Surrogate-model predictions

{"formula": "alpha-quartz SiO2", "sg": "P3221", "case": "first-neighbour pair formed by Na substituting for Si and the Hf_Si substitutional defect", "xc": "ML-predicted HSE06", "equilibrium binding energy at the valence band's top [eV]": 0.92}
{"formula": "wurtzite GaN", "sg": "P63mc", "case": "first-neighbour pair formed by an extra H atom between lattice sites and N at a site normally held by Ga", "xc": "surrogate HSE06", "binding energy (attraction positive) for N_Ga(-1) + H_i(+1) → N_Ga–H_i(0) [eV]": 3.14}
{"formula": "In0.5Ga0.5As, with In and Ga in alternate (001) planes (the real alloy is mostly random)", "case": "Mg occupying one Ga site and the La_In substitutional defect on neighbouring sites", "xc": "ML-HSE06", "binding energy, neutral complex from neutral partners [eV]": -0.05}
{"formula": "β-Si3N4", "sg": "P63/m", "case": "calcium replacing a silicon atom next to a silicon vacancy", "xc": "surrogate HSE06", "Fermi-level-dependent binding energy at the conduction band's bottom [eV]": -2.02}
{"formula": "zinc-blende ZnTe", "case": "first-neighbour pair formed by the Hf_Zn substitutional defect and one H atom in an interstitial position", "xc": "ML-predicted HSE06", "binding energy (positive if they attract) (Hf_Zn(+2) + H_i(+1) → Hf_Zn–H_i(+3)) [eV]": -0.51}
{"formula": "argutite (GeO2)", "case": "Sb-on-Ge substitution in the first coordination shell of Ca on the Ge sublattice", "xc": "ML-HSE06", "binding energy (positive if they attract) (Ca_Ge(0) + Sb_Ge(+1) → Ca_Ge–Sb_Ge(+1)) [eV]": 0.29}
{"formula": "zircon (ZrSiO4)", "case": "Zn on Si's site next to a vacancy of Si", "xc": "ML-estimated HSE06", "energy gain upon Zn_Si(-1) + v_Si(0) → Zn_Si–v_Si(-1) [eV]": 0.92}
{"formula": "diamond", "case": "Cl occupying one C site and one Be atom in place of a host C atom on neighbouring sites", "xc": "surrogate HSE06", "binding energy with the Fermi level at the conduction band's bottom [eV]": 1.98}
{"formula": "diamond-cubic Ge", "case": "nearest-neighbor pair of a potassium interstitial and the germanium vacancy", "xc": "ML-HSE06", "energy released by the reaction v_Ge(-1) + K_i(+1) → v_Ge–K_i(0) [eV]": 0.93}
{"formula": "Hf0.5Zr0.5O2 in hafnia's polar orthorhombic form, with Hf and Zr in alternate (001) planes", "case": "Ga on the Zr sublattice immediately neighbouring the Ti-on-Hf substitution", "xc": "estimated HSE06", "association energy for Ga_Zr(-1) + Ti_Hf(0) → Ga_Zr–Ti_Hf(-1) [eV]": 0.21}
{"formula": "monoclinic HfO2", "sg": "P21/c", "case": "Al substituting for Hf paired with an interstitial Be atom at nearest-neighbour distance", "xc": "surrogate HSE06", "binding energy when E_F lies at the host's own trapped hole's level [eV]": 0.41}
{"formula": "β-Ga2O3", "case": "first-neighbour pair formed by the Ga-on-O substitution and the V_O defect", "xc": "ML-predicted HSE06", "charge-conserving binding energy for Ga_O(+1) + v_O(+2) → Ga_O–v_O(+3) [eV]": 0.38}
{"formula": "diamond cubic Si", "case": "nearest-neighbour configuration of one Fe atom in an interstitial position and an extra Mn atom between lattice sites", "xc": "ML-HSE06", "E_B (neutral) [eV]": 0.57}
{"formula": "tetragonal rutile SnO2", "case": "Mg at a site normally held by Sn next to a single Si atom replacing Sn", "xc": "ML-predicted HSE06", "neutral complex dissociation energy [eV]": 0.93}
{"formula": "zinc-blende GaAs", "case": "vacant Ga site next to the F-on-As substitution", "xc": "ML-HSE06", "energy released by the reaction F_As(+2) + v_Ga(-1) → F_As–v_Ga(+1) [eV]": 2.16}
{"formula": "monoclinic ZrO2", "case": "Si at an O site beside a Re_Zr substitution", "xc": "estimated HSE06", "pair binding energy (Re_Zr(+2) + Si_O(+4) → Re_Zr–Si_O(+6)) [eV]": -0.68}
{"formula": "sphalerite-type CdTe", "case": "complex of C replacing a Te atom and Cl in place of one Te atom", "xc": "ML-predicted HSE06", "neutral complex dissociation energy [eV]": 1.19}
{"formula": "cubic Y2O3", "sg": "Ia-3", "case": "single F atom replacing O and an extra Ni atom between lattice sites side by side", "xc": "ML-predicted HSE06", "binding energy (attraction positive) for F_O(+1) + Ni_i(0) → F_O–Ni_i(+1) [eV]": 0.2}
{"formula": "bulk 2H-MoS2", "case": "Si occupying one Mo site adjacent to one Zn atom in place of a host Mo atom", "xc": "estimated HSE06", "complex binding energy with E_F at the conduction band's bottom [eV]": -1.09}
{"formula": "zinc-blende InP", "sg": "F-43m", "case": "W on In's site next to a vacancy of P", "xc": "ML-predicted HSE06", "complex binding energy, W_In(0) + v_P(-1) → W_In–v_P(-1) [eV]": 1.25}
{"formula": "InGaZnO4", "sg": "P2/m", "case": "Sc on Zn's site next to Sr on Ga's site, an ordered alloy", "xc": "ML-estimated HSE06", "binding energy evaluated at the conduction band's bottom [eV]": 0.4}
{"formula": "rhombohedral LaAlO3", "case": "As_La-Li_i pair", "xc": "estimated HSE06", "binding energy when E_F lies at the conduction band's bottom [eV]": 1.58}
{"formula": "2H-AlN", "case": "Li on Al's site next to Sb on Al's site", "xc": "estimated HSE06", "reaction energy gain for Li_Al(-1) + Sb_Al(+2) → Li_Al–Sb_Al(+1) [eV]": 1.38}
{"formula": "bulk 2H-WSe2", "case": "Al atom occupying a W site next to Cd on the W site", "xc": "ML-predicted HSE06", "complex binding energy, Al_W(0) + Cd_W(0) → Al_W–Cd_W(0) [eV]": 0.83}
{"formula": "α-Al2O3", "case": "extra, interstitial O atom beside an Al vacancy", "xc": "estimated HSE06", "binding energy of the -3 complex [eV]": 0.81}
{"formula": "hexagonal La2O3", "case": "Ag_La-C_O pair", "xc": "ML-estimated HSE06", "stabilization energy of the pair in Ag_La(-1) + C_O(+6) → Ag_La–C_O(+5) [eV]": 1.99}
{"formula": "zinc-blende GaP", "sg": "F-43m", "case": "W_Ga-Zn_Ga complex", "xc": "ML-predicted HSE06", "binding energy for W_Ga(+2) + Zn_Ga(-1) → W_Ga–Zn_Ga(+1) [eV]": 0.67}
{"formula": "c-BAs", "case": "Na interstitial in the first coordination shell of the Be_B substitutional defect", "xc": "ML-HSE06", "binding energy (Fermi level at the conduction band's bottom) [eV]": 0.7}
{"formula": "HfSiO4", "sg": "I41/amd", "case": "1NN complex of the Cl interstitial with the C_i defect", "xc": "surrogate HSE06", "energy gain upon C_i(0) + Cl_i(0) → C_i–Cl_i(0) [eV]": 1.73}
{"formula": "bulk 2H-WS2", "case": "substitutional C on the W site immediately neighbouring Sn substituting for W", "xc": "surrogate HSE06", "binding energy for E_F pinned at the conduction band's bottom [eV]": -0.8}
{"formula": "4H-carborundum", "sg": "P6_3mc, No. 186", "case": "vanadium at an interstitial site neighboring a C-on-Si antisite", "xc": "ML-predicted DFT-HSE06", "pair binding energy for C_Si^{0} + vanadium_i^{3+} ⇌ (C_Si-vanadium_i)^{3+} (isolated defects minus complex) [eV]": 2}
{"formula": "zinc-blende AlAs", "case": "V_Al-F_i complex", "xc": "surrogate HSE06", "binding energy for all-neutral constituents [eV]": 1.84}